Neural-network predictions for possibly hypothetical materials.

[ML-DFT-HSE06] AlSe2O5F (space group P2/c): predicted spin-orbit-corrected direct band-gap energy = 5.42 eV